# A fitted model's guesses (not calculations)

* Ca2PdPt4Sn3 [P-4m2]: ML-r²SCAN lowest plasmon energy ħω_pl 12 eV
* W2CrAl [P4/mmm]: ML-r²SCAN lowest plasmon energy ħω_pl 22 eV
* PdAu2Bi4 [R-3m]: ML-r2SCAN+rVV10 lowest plasmon energy ħω_pl 12 eV
* PdZn2As2 [C2/m]: ML-r²SCAN lowest plasmon energy ħω_pl 16 eV
* Ti2Zn3Ge6Mo9N6 [P-4m2]: ML-r²SCAN lowest plasmon energy ħω_pl 19 eV
* Ba2AlInGaFe2 [I4/mmm]: ML-r²SCAN lowest plasmon energy ħω_pl 11 eV
* Ba4LaMg9Ga17Cu2 [C2/m]: ML-r²SCAN lowest plasmon energy ħω_pl 12 eV
* TiPd2N2 [I4/mmm]: ML-r²SCAN lowest plasmon energy ħω_pl 10 eV
* PtHf2Se2 [I4/mmm]: ML-r2SCAN+rVV10 lowest plasmon energy ħω_pl 18 eV
* Pt3Cu2Au3B [P-62m]: ML-r²SCAN lowest plasmon energy ħω_pl 21 eV
* Y6Lu12Mg2In4Mo3O3 [Fm-3m]: ML-r²SCAN lowest plasmon energy ħω_pl 13 eV
* Co6Ni2Te9Ir [Pnma]: ML-r²SCAN lowest plasmon energy ħω_pl 19 eV
* SrCa2Zn5In3Co3Ir2 [Aea2]: ML-r²SCAN lowest plasmon energy ħω_pl 13 eV
* RuMn5 [F-43m]: ML-r²SCAN lowest plasmon energy ħω_pl 11 eV
* Nb3NiRu2 [Cmmm]: ML-r²SCAN lowest plasmon energy ħω_pl 13 eV
* LaIrGa [Pnma]: ML-r²SCAN lowest plasmon energy ħω_pl 14 eV
* Zr2PdAu [Pmc2_1]: ML-r²SCAN lowest plasmon energy ħω_pl 13 eV
* Yb5Cu10Ag6Pt9 [P6/mmm]: ML-r²SCAN lowest plasmon energy ħω_pl 12 eV
* Mn2CoSi3 [P2_1]: ML-r²SCAN lowest plasmon energy ħω_pl 22 eV
* La3Mg4Sn2 [C2/m]: ML-r²SCAN lowest plasmon energy ħω_pl 12 eV
* Y2MgNi9 [R3m]: ML-r²SCAN lowest plasmon energy ħω_pl 10 eV
* Ga2RhMn3 [R-3m]: ML-r²SCAN lowest plasmon energy ħω_pl 16 eV
* YbRu2Pd2 [I4/mmm]: ML-r²SCAN lowest plasmon energy ħω_pl 9 eV
* Ag3ScSb3Se8 [R-3m]: ML-r²SCAN lowest plasmon energy ħω_pl 16 eV
* Ba3Pt2Te3 [Cmcm]: ML-r2SCAN+rVV10 lowest plasmon energy ħω_pl 11 eV
* Ni4CuAl2 [P2_1/m]: ML-r²SCAN lowest plasmon energy ħω_pl 17 eV
* CaSrAu [P6_3/mmc]: ML-r²SCAN lowest plasmon energy ħω_pl 5 eV
* Pt6Zn5Ge [Cmmm]: ML-r²SCAN lowest plasmon energy ħω_pl 17 eV
* Y3PtIn3 [P6_3/mmc]: ML-r²SCAN lowest plasmon energy ħω_pl 13 eV
* Y2Cu3Ag6 [P-62m]: ML-r²SCAN lowest plasmon energy ħω_pl 10 eV
* Ta3Nb3Ga2Co [Pm]: ML-r²SCAN lowest plasmon energy ħω_pl 20 eV
* Y2Sc4Cd2SbSe9 [Fd-3m]: ML-r²SCAN lowest plasmon energy ħω_pl 10 eV